Formula; Space group; Case; Theory; Remark; Result
Sc2Mo3O12; Pbcn; point defect Mg_O; ML-DFT-HSE06; further charges may be stable; acceptor ionization energy (0/-1) 4.7 eV
RbKSiO3; C2/m; (010) surface; ML-DFT-r2SCAN; -; ionization potential 3.7 eV
Sc4Ir2Pd; I4/mmm; -; ML-r²SCAN, quasi-harmonic to first order; -; average linear CTE at 300 K (r2SCAN) 9 ppm/°C
ScTi35; P-6m2; -; ML-DFT-r2SCAN; -; K0 112 GPa
Rb3Er3V2Si3Bi2O20; Pnma; -; ML-DFT-r2SCAN; -; effective mass of a hole (m*h) 9 m_e
YAg3OIBr3; P-1; -; ML-DFT-HSE06; -; estimated bandgap energy 2.5 eV
ZnTe/In0.8125Ga0.1875As on GaAs(001); -; -; ML-HSE06 + SOC; this method failed a lab check; electron barrier from the first layer into the second layer -1.2 eV
GaAs0.6875Sb0.3125/AlAs0.6875Sb0.3125 on Zn0.25Cd0.75Se(001); -; -; ML-HSE06 + SOC; this method failed a lab check; hole barrier from the first layer into the second layer 0.5 eV
Ca2Cu4AsP3; P-4m2; -; ML-DFT-r2SCAN; -; estimated bandgap energy 0.0 eV
CsBi2VO6; P21/m; (111) surface; ML-DFT-r2SCAN; -; ionization potential 5.5 eV
IrP4O12; Pm; -; ML-r²SCAN+U; -; effective mass of a hole (m*h) 8 m_e
Sr14Nb7Al8PO46; P321; -; ML-DFT-r2SCAN; -; electron effective mass 1.9 m_e